Estimates from a network trained on simulations for known or invented materials (not calculations)

Q: What does ML-HSE06 + SOC give for the In<sub>0.9375</sub>Al<sub>0.0625</sub>As<sub>0.6875</sub>Sb<sub>0.3125</sub>–GaSb<sub>0.875</sub>P<sub>0.125</sub> heterointerface, pseudomorphic on AlSb(110) (remark: this method failed a lab check)?
A: The CBO (second layer relative to the first layer) is 0.42 eV.

Q: What does ML-HSE06 + SOC give for the InSb<sub>0.0625</sub>As<sub>0.9375</sub>–AlSb<sub>0.875</sub>As<sub>0.125</sub> heterointerface, pseudomorphic on In<sub>0.75</sub>Al<sub>0.25</sub>As(001) (remark: this method failed a lab check)?
A: The CBO (second layer relative to the first layer) is 1.23 eV.

Task: estimate the ML-HSE06 + SOC result for In0.3125Ga0.6875Sb/In0.25Al0.25Ga0.5Sb on In0.125Al0.875Sb(001) (remark: this method failed a lab check).
Answer: CBO (second layer relative to the first layer) 0.30 eV

Task: estimate the ML-HSE06 + SOC result for the Ge–Ge<sub>0.84375</sub>Si<sub>0.15625</sub> heterointerface, pseudomorphic on ZnSe(001) (remark: this method failed a lab check).
Answer: CBO (second layer relative to the first layer) 0.04 eV

Q: What does ML-HSE06 + SOC give for the Ge<sub>0.96875</sub>Si<sub>0.03125</sub>–GaSb<sub>0.25</sub>As<sub>0.75</sub> heterointerface, pseudomorphic on Si<sub>0.375</sub>Ge<sub>0.625</sub>(001) (remark: this method failed a lab check)?
A: The CBO (second layer relative to the first layer) is -0.02 eV.

Q: What does ML-HSE06 + SOC give for the In<sub>0.5625</sub>Al<sub>0.4375</sub>As<sub>0.3125</sub>P<sub>0.6875</sub>–Ga<sub>0.375</sub>In<sub>0.625</sub>As heterointerface, pseudomorphic on In<sub>0.3125</sub>Al<sub>0.375</sub>Ga<sub>0.3125</sub>As<sub>0.6875</sub>Sb<sub>0.3125</sub>(001) (remark: this method failed a lab check)?
A: The CBO (second layer relative to the first layer) is -0.80 eV.

Q: What does ML-HSE06 + SOC give for the MgSe<sub>0.5625</sub>S<sub>0.4375</sub>–InAs heterointerface, pseudomorphic on InP(001) (remark: this method failed a lab check)?
A: The CBO (second layer relative to the first layer) is -1.28 eV.

Task: estimate the ML-HSE06 + SOC result for In0.75Al0.25As/Al0.625Ga0.375As0.25Sb0.75 on InP0.75Sb0.25(001) (remark: this method failed a lab check).
Answer: CBO (second layer relative to the first layer) 0.98 eV

Q: What does ML-HSE06 + SOC give for Zn0.3125Cd0.6875Se/Al0.625Ga0.375As0.625Sb0.375 on InP(001) (remark: this method failed a lab check)?
A: The CBO (second layer relative to the first layer) is 0.96 eV.

Task: estimate the ML-HSE06 + SOC result for the In<sub>0.125</sub>Al<sub>0.625</sub>Ga<sub>0.25</sub>N–Ga<sub>0.4375</sub>Al<sub>0.5625</sub>N heterointerface, pseudomorphic on GaN(10−10) (remark: this method failed a lab check).
Answer: CBO (second layer relative to the first layer) 0.30 eV

Task: estimate the ML-HSE06 + SOC result for the In<sub>0.3125</sub>Ga<sub>0.6875</sub>As<sub>0.875</sub>P<sub>0.125</sub>–In<sub>0.5</sub>Al<sub>0.125</sub>Ga<sub>0.375</sub>As heterointerface, pseudomorphic on InP(110) (remark: this method failed a lab check).
Answer: CBO (second layer relative to the first layer) 0.13 eV

Q: What does ML-HSE06 + SOC give for the ZnSe<sub>0.875</sub>S<sub>0.125</sub>–Al<sub>0.6875</sub>In<sub>0.3125</sub>As heterointerface, pseudomorphic on InP(001) (remark: this method failed a lab check)?
A: The CBO (second layer relative to the first layer) is 0.29 eV.

Q: What does ML-HSE06 + SOC give for the Cd<sub>0.8125</sub>Zn<sub>0.1875</sub>Se–Al<sub>0.5625</sub>In<sub>0.4375</sub>As heterointerface, pseudomorphic on In<sub>0.625</sub>Al<sub>0.375</sub>As(001) (remark: this method failed a lab check)?
A: The CBO (second layer relative to the first layer) is 0.58 eV.

Task: estimate the ML-HSE06 + SOC result for the Hg<sub>0.3125</sub>Mg<sub>0.6875</sub>Se<sub>0.8125</sub>Te<sub>0.1875</sub>–ZnTe heterointerface, pseudomorphic on ZnTe(001) (remark: this method failed a lab check).
Answer: CBO (second layer relative to the first layer) 1.09 eV

Task: estimate the ML-HSE06 + SOC result for the In<sub>0.375</sub>Ga<sub>0.625</sub>As<sub>0.8125</sub>P<sub>0.1875</sub>–MgTe<sub>0.0625</sub>S<sub>0.9375</sub> heterointerface, pseudomorphic on GaAs(001) (remark: this method failed a lab check).
Answer: CBO (second layer relative to the first layer) 0.77 eV

Task: estimate the ML-HSE06 + SOC result for In0.0625Al0.9375As0.6875Sb0.3125/InP on CdS0.6875Te0.3125(001) (remark: this method failed a lab check).
Answer: CBO (second layer relative to the first layer) -0.57 eV

Task: estimate the ML-HSE06 + SOC result for the Ge–In<sub>0.3125</sub>Al<sub>0.1875</sub>Ga<sub>0.5</sub>P heterointerface, pseudomorphic on Si(001) (remark: this method failed a lab check).
Answer: CBO (second layer relative to the first layer) 0.05 eV

Q: What does ML-HSE06 + SOC give for Al0.5625Ga0.4375As0.1875Sb0.8125/In0.4375Al0.5625As on InP(001) (remark: this method failed a lab check)?
A: The CBO (second layer relative to the first layer) is -0.42 eV.

Q: What does ML-HSE06 + SOC give for the Mg<sub>0.5</sub>Cd<sub>0.5</sub>Te–CdTe<sub>0.25</sub>Se<sub>0.75</sub> heterointerface, pseudomorphic on CdTe(001) (remark: this method failed a lab check)?
A: The CBO (second layer relative to the first layer) is -1.04 eV.

Q: What does ML-HSE06 + SOC give for the GaSb<sub>0.8125</sub>P<sub>0.1875</sub>–CdSe heterointerface, pseudomorphic on Ge(110) (remark: this method failed a lab check)?
A: The CBO (second layer relative to the first layer) is -0.59 eV.

Task: estimate the ML-HSE06 + SOC result for the Cd<sub>0.4375</sub>Zn<sub>0.5625</sub>Se–Ga<sub>0.375</sub>In<sub>0.625</sub>P heterointerface, pseudomorphic on InP(001) (remark: this method failed a lab check).
Answer: CBO (second layer relative to the first layer) 0.11 eV

Task: estimate the ML-HSE06 + SOC result for the Ga<sub>0.125</sub>In<sub>0.875</sub>As–Al<sub>0.875</sub>Ga<sub>0.125</sub>As<sub>0.25</sub>Sb<sub>0.75</sub> heterointerface, pseudomorphic on GaSb(001) (remark: this method failed a lab check).
Answer: CBO (second layer relative to the first layer) 1.25 eV

Task: estimate the ML-HSE06 + SOC result for In0.5625Al0.4375As/InP on InAs(001) (remark: this method failed a lab check).
Answer: CBO (second layer relative to the first layer) -0.08 eV

Task: estimate the ML-HSE06 + SOC result for the MgS–Al<sub>0.5625</sub>Ga<sub>0.4375</sub>As<sub>0.3125</sub>Sb<sub>0.6875</sub> heterointerface, pseudomorphic on GaSb(001) (remark: this method failed a lab check).
Answer: CBO (second layer relative to the first layer) -0.02 eV

Task: estimate the ML-HSE06 + SOC result for the Cd<sub>0.5</sub>Hg<sub>0.5</sub>Te–CdTe<sub>0.875</sub>Se<sub>0.125</sub> heterointerface, pseudomorphic on CdTe(110) (remark: this method failed a lab check).
Answer: CBO (second layer relative to the first layer) 0.42 eV

Task: estimate the ML-HSE06 + SOC result for In0.9375Ga0.0625As0.3125P0.6875/In0.375Al0.3125Ga0.3125As on GaSb(001) (remark: this method failed a lab check).
Answer: CBO (second layer relative to the first layer) 0.11 eV

Task: estimate the ML-HSE06 + SOC result for the In<sub>0.4375</sub>Ga<sub>0.5625</sub>As<sub>0.3125</sub>Sb<sub>0.6875</sub>–In<sub>0.25</sub>Al<sub>0.75</sub>As<sub>0.25</sub>Sb<sub>0.75</sub> heterointerface, pseudomorphic on InP(001) (remark: this method failed a lab check).
Answer: CBO (second layer relative to the first layer) 0.46 eV

Task: estimate the ML-HSE06 + SOC result for the ZnTe<sub>0.375</sub>S<sub>0.625</sub>–ZnTe<sub>0.5625</sub>S<sub>0.4375</sub> heterointerface, pseudomorphic on GaAs(001) (remark: this method failed a lab check).
Answer: CBO (second layer relative to the first layer) 0.18 eV

Q: What does ML-HSE06 + SOC give for the Ga<sub>0.0625</sub>Al<sub>0.9375</sub>P–Zn<sub>0.5</sub>Hg<sub>0.5</sub>S heterointerface, pseudomorphic on Hg<sub>0.6875</sub>Zn<sub>0.3125</sub>S(001) (remark: this method failed a lab check)?
A: The CBO (second layer relative to the first layer) is -0.62 eV.

Q: What does ML-HSE06 + SOC give for Mg0.375Cd0.125Zn0.5O/In0.25Al0.125Ga0.625N on GaN(0001) (remark: this method failed a lab check)?
A: The CBO (second layer relative to the first layer) is -0.33 eV.

Q: What does ML-HSE06 + SOC give for the AlSb<sub>0.875</sub>As<sub>0.125</sub>–AlSb<sub>0.6875</sub>As<sub>0.3125</sub> heterointerface, pseudomorphic on InP(001) (remark: this method failed a lab check)?
A: The CBO (second layer relative to the first layer) is -0.01 eV.

Q: What does ML-HSE06 + SOC give for GaAs0.1875P0.8125/Si0.5Ge0.5 on GaAs(001) (remark: this method failed a lab check)?
A: The CBO (second layer relative to the first layer) is -0.28 eV.